Machine-learning estimates, not calculations

- Ga2AsP (112) [zincblende (110)]/cubic ZnS (110) junction: ML-predicted r2SCAN+rVV10 work per unit area to separate the interface into two free surfaces 1.53 J m⁻²